crystal; method; remark; work of separation [J/m²]
MgSiN2 (010)–Rh (001) interface; ML-r2SCAN+rVV10; this method failed a lab check; 2.51
Ti-terminated TiB2 (0001)–Pt (001) interface; ML-r2SCAN+rVV10; this method failed a lab check; 6.40
Li3PO4 (010)–Ta (110) interface; ML-r2SCAN+rVV10; this method failed a lab check; 0.80
Y2SiO5 (−111)–Tl (0001) interface; ML-r2SCAN+rVV10; this method failed a lab check; 0.58
NiAl(110) on NiSi2(111) (fluorite structure); ML-r2SCAN+rVV10; this method failed a lab check; 2.52
tetragonal zirconia-type ZrO2 (001)–Cu3Au (111) interface; ML-r2SCAN+rVV10; this method failed a lab check; 0.81
IrO2 (101)–TiN (001) interface; ML-r2SCAN+rVV10; this method failed a lab check; 3.00
RuB2 (210)–Pb (111) interface; ML-r2SCAN+rVV10; this method failed a lab check; 1.65